Estimated by a model fitted to DFT

surrogate HSE06 gives a nearest-neighbor pair of a Co interstitial and an extra, interstitial Be atom in monoclinic HfO2 a pair binding energy at total charge +5 of -1.04 eV.